# Output of a DFT surrogate (not first-principles results)

ML-r2SCAN predicts that Na6O5AsCl (F-43m, no. 216) has an estimated Eg^dir of 2.54 eV.
ML-r2SCAN+rVV10 predicts that SrMgLi2P2 (P-4m2, no. 115) has an estimated Eg^dir of 1.83 eV.